Values estimated by a neural network for materials that may not exist.

When amorphous Nb22.2Mg5Ti4.1O68.7 is calculated with ML-r2SCAN (remark: a learned potential made the glass), the static dielectric constant is 22.6.

We ran ML-r2SCAN on amorphous Si13.2B10.7W8.4O67.7 (remark: a learned potential made the glass) and found that its static dielectric constant is 5.17.

When amorphous La67Mg23Hf6Zr4 oxide is calculated with ML-r2SCAN (remark: a learned potential made the glass), the static dielectric constant is 24.0.

When amorphous Sr26.6Zr15.6O57.8 is calculated with ML-r2SCAN (remark: a learned potential made the glass), the static dielectric constant is 15.8.

When amorphous lead-arsenic-selenium (14 at.% Pb, 13 at.% As and 73 at.% Se) is calculated with ML-r2SCAN (remark: a learned potential made the glass), the static dielectric constant is 16.0.

We ran ML-r2SCAN on amorphous (Nb0.86P0.14)2O5 (remark: a learned potential made the glass) and found that its static dielectric constant is 20.3.

When amorphous Mg33.7Sr7.2Al7.2O51.8 is calculated with ML-r2SCAN (remark: a learned potential made the glass), the static dielectric constant is 10.5.

We ran ML-r2SCAN on amorphous Al12.1Sn11.7In8.3Ga5.6O62.3 (remark: a learned potential made the glass) and found that its static dielectric constant is 12.7.

When amorphous Ta22Ti7.7O70.3 is calculated with ML-r2SCAN (remark: a learned potential made the glass), the static dielectric constant is 21.3.

We ran ML-r2SCAN on amorphous Si28.4Ca8.2Mg2.3O48.9N12.2 (remark: a learned potential made the glass) and found that its static dielectric constant is 7.29.

When amorphous Sn12.9In8.9Si8.6Ga5.4O64.3 is calculated with ML-r2SCAN (remark: a learned potential made the glass), the static dielectric constant is 11.6.

When amorphous Zr17.8Hf10.6La5.8O65.7 is calculated with ML-r2SCAN (remark: a learned potential made the glass), the static dielectric constant is 22.7.

When amorphous (Si0.96Zr0.04)O2 is calculated with ML-r2SCAN (remark: a learned potential made the glass), the static dielectric constant is 3.99.

We ran ML-r2SCAN on amorphous Si24.9Lu10.2O65 (remark: a learned potential made the glass) and found that its static dielectric constant is 6.49.

We ran ML-r2SCAN on amorphous La32Fe25Zr22Hf21 oxide (remark: a learned potential made the glass) and found that its static dielectric constant is 21.5.

We ran ML-r2SCAN on amorphous Ga-doped HfO2 (19 cation % Ga) (remark: a learned potential made the glass) and found that its static dielectric constant is 17.7.

We ran ML-r2SCAN on amorphous Ge/W-doped SiO2 (13 cation % Ge and 8 cation % W) (remark: a learned potential made the glass) and found that its static dielectric constant is 4.29.

When amorphous In25.1Ge6Zn5.6Al3.2O60.1 is calculated with ML-r2SCAN (remark: a learned potential made the glass), the static dielectric constant is 14.2.

When amorphous cobalt-germanium-tellurium-sulfur (13 at.% Co, 11 at.% Ge, 13 at.% Te and 63 at.% S) is calculated with ML-r2SCAN (remark: a learned potential made the glass), the static dielectric constant is 10.2.

We ran ML-r2SCAN on amorphous Nb47Zr26P17Mg10 oxynitride with 22% N (remark: a learned potential made the glass) and found that its static dielectric constant is 20.6.

When amorphous Hf16La14.4Zr9.6O34.2N25.8 is calculated with ML-r2SCAN (remark: a learned potential made the glass), the static dielectric constant is 25.6.

We ran ML-r2SCAN on titanium boron oxynitride glass (Ti0.71B0.29O0.587N0.845) (remark: a learned potential made the glass) and found that its static dielectric constant is 25.7.

When amorphous Si24.2K12.3Na5.9O57.5 is calculated with ML-r2SCAN (remark: a learned potential made the glass), the static dielectric constant is 5.91.

When amorphous Ge52Sb40Te8 is calculated with ML-r2SCAN (remark: a learned potential made the glass), the static dielectric constant is 31.5.